C on P's site in SrP8 (P-1) was studied in ML-r2SCAN with HSE06 band edges (remark: further charges may be stable), where its (0/-) CTL above the VBM equals 0.44 eV.

Zn on Ga's site in AgGaTe2 (I-42d) was studied in ML-HSE06 (remark: further charges may be stable), where its (0/-) CTL above the VBM equals 0.02 eV.

N_S in orthorhombic IrSbS (Pbca, orthorhombic) was studied in ML-r2SCAN with HSE06 band edges (remark: further charges may be stable), where its (0/-) CTL above the VBM equals 0.57 eV.

Ni_Sc in cubic Sc4C3 (I-43d, cubic) was studied in ML-HSE06 (remark: further charges may be stable), where its (0/-) CTL above the VBM equals 0.00 eV.

Within ML-r2SCAN+rVV10 with HSE06 band edges, Li on Ca's site in Ba2CaBi2 (Cmc21) (remark: further charges may be stable) is found to have a (0/-) CTL above the VBM of 0.08 eV.

Within ML-r2SCAN with HSE06 band edges, Ga_Si in orthorhombic ruthenium sesquisilicide (remark: further charges may be stable) is found to have a (0/-) CTL above the VBM of 0.00 eV.

N on O's site in YSc3O6 (Ia-3) was studied in ML-HSE06 (remark: further charges may be stable), where its (0/-) CTL above the VBM equals 2.17 eV.

N on Al's site in InAl7N8 (Cm) was studied in ML-HSE06 (remark: further charges may be stable), where its (0/-) CTL above the VBM equals 2.53 eV.